Surrogate-model predictions

{"formula": "hexagonal SiC", "sg": "P63mc, hexagonal", "case": "V_{Si}-mediated Cr_{Si} diffusion, 4H, q=0", "xc": "ML-predicted r2SCAN", "migration barrier [eV]": 5.6}